Rough figures, taken from calculations and perturbed at random.

Approximate HSE06 predicts the association energy (energy cost of separating the pair) for neutral defects for the V_O-Mg_Ti associate in rutile TiO2 (P42/mnm) (remark: sensitive to the host's soft mode) to be 5.81 eV.
The association energy (energy cost of separating the pair) for neutral defects obtained with approximate HSE06 for the B_Si-B_C associate in 3C-SiC (F-43m) is 2.08 eV.
Approximate HSE06 predicts the association energy (energy cost of separating the pair) for neutral defects for the Zr_Ga-Li_Ga associate in beta-Ga2O3 (C2/m) to be about 3.73 eV.
Within approximate HSE06, the association energy (energy cost of separating the pair) for neutral defects for Al on Si's site next to Y on Hf's site in HfSiO4 (I41/amd) comes to about 0.2 eV.
Note that the approximate HSE06 association energy (energy cost of separating the pair) for neutral defects for S on As's site next to Si on In's site in CuAu-I ordered InGaAs2 (P-4m2, an ordered alloy) is about -0.9 eV.
The predicted association energy (energy cost of separating the pair) for neutral defects for Mg on Zn's site next to interstitial Li in wurtzite ZnO (P63mc), using approximate HSE06, is about 0.16 eV.
